ML estimates

formula & symmetry & system & method & result \\
\hline
orthorhombic MgSiAsP & I212121 & T = 300 K & ML-DFT-r2SCAN & isotopically pure lattice thermal conductivity 18.0 W m-1 K-1 \\
rhombohedral Lu3BO6 & R3 & temperature: 300 & ML-DFT-r2SCAN & r2SCAN-BTE orientationally averaged lattice thermal conductivity at 300 K in the isotopically pure limit 5.6 W m-1 K-1 \\